Output of a DFT surrogate for real and hypothetical materials (not first-principles results):

- monolayer WSe2 on Ti(10-11): ML-r²SCAN+rVV10 unrelaxed work of adhesion 1.9 J/m^2
- strontium monoaluminate (SrAl2O4) (R-3m, no. 166): ML-r²SCAN+rVV10 (remark: without LO-TO splitting) maximum zone-center phonon frequency (no LO-TO splitting) 959 cm-1